Within ML-DFT (r2SCAN), orthorhombic CeCsGeSe<sub>4</sub> [P2<sub>1</sub>2<sub>1</sub>2<sub>1</sub>, no. 19] is found to have a bulk modulus of 18 GPa.